tetragonal TaCr5Te2 (tantalum chromium telluride) (I4/mmm)
functional: ML-r2SCAN+rVV10
volume: 18.5 Å³/atom

Ca2LaCuSe4 (Cmcm)
functional: ML-r2SCAN+rVV10 shifted to the HSE06 gap
estimated absorption threshold measured from the band-gap energy: 0.646 eV